* AsP3C6N18 [Amm2]: ML-DFT (r2SCAN) shear modulus 11.5 GPa
* U2Ni2Pd [P4/mbm]: ML-DFT (r2SCAN) shear modulus 35.9 GPa
* Rh2VGa [P4/mmm]: ML-DFT (r2SCAN) shear modulus 104 GPa
* Sn3Po [Pmmn, #59]: ML-DFT (r2SCAN) shear modulus 18.8 GPa